Estimated by a model fitted to DFT

ML-r2SCAN+rVV10 gives a film of orthorhombic Fe3Al2Si4 (010) on cubic yttrium dititanate (110) (remark: this method failed a lab check: work of separation) a work of interfacial separation of 1.9 J/m².
ML-r2SCAN+rVV10 predicts that sodium (110) bonded to carbon (0001) (graphite type) (remark: this method failed its lab check) has a work of separation (WoS) of 0.42 J/m².
ML-r2SCAN+rVV10 predicts that a film of cubic holmium monotelluride (100) on rhombohedral HgIn (10-14) has a work of interfacial separation of 1.12 J/m².
ML-r2SCAN+rVV10 gives a film of α-B6O (0001) on hexagonal lithium peroxide (0001) a work of interfacial separation of 0.7 J/m².
ML-r2SCAN+rVV10 gives a film of tetragonal manganese dioxide (101) on tetragonal barium tritelluride (100) a work of interfacial separation of 0.82 J/m².
ML-r2SCAN+rVV10 gives P4/mmm MnIr(101) on I4/mmm Y2BiO2(001) a work of interfacial separation of 2.56 J/m².
ML-r2SCAN+rVV10 gives calcium (001) bonded to scheelite-type barium tungstate (001) (remark: this method failed a lab check: a work of adhesion's change between two substrates) a work of separation (WoS) of 0.83 J/m².
ML-r2SCAN+rVV10 gives a film of hexagonal LaGa2 (10-12) on fcc aluminum (100) a work of interfacial separation of 1.77 J/m².
ML-r2SCAN+rVV10 gives a film of cubic iron (100) on cubic indium phosphide (110) (remark: this method failed a lab check: work of separation) a work of interfacial separation of 2.42 J/m².
ML-r2SCAN+rVV10 gives a film of monoclinic molybdenum dioxide (100) on hexagonal Ta2AlC (0001) a work of interfacial separation of 3.27 J/m².
ML-r2SCAN+rVV10 predicts that a film of cubic erbium antimonide (100) on cubic calcium telluride (100) (remark: this method failed a lab check: work of separation) has a work of interfacial separation of 1.04 J/m².
ML-r2SCAN+rVV10 gives a film of fcc silver (111) on cubic potassium hexachloropalladate(IV) (111) (remark: this method failed a lab check: work of separation) a work of interfacial separation of 0.99 J/m².
ML-r2SCAN+rVV10 predicts that a film of orthorhombic Y4C5 (010) on monoclinic tantalum diarsenide (20-1) has a work of interfacial separation of 2.2 J/m².
ML-r2SCAN+rVV10 predicts that R3c BiFeO3(11-20) on Fm-3m ThO2(110) has a work of interfacial separation of 1.67 J/m².
ML-r2SCAN+rVV10 predicts that a film of sulvanite-type copper vanadium selenide (110) on perovskite yttrium scandate (001) has a work of interfacial separation of 0.98 J/m².
ML-r2SCAN+rVV10 predicts that Im-3m Ta(100) on Fm-3m ScN(100) (remark: this method failed a lab check: work of separation) has a work of interfacial separation of 4.09 J/m².